# Properties predicted by machine learning for materials that may not exist (not first-principles results)

ML-r2SCAN+rVV10 run on Fm-3m Rh(111) on Fm-3m Ni(110) (remark: this method failed a lab check) finished: work of separation = 4.7 J/m²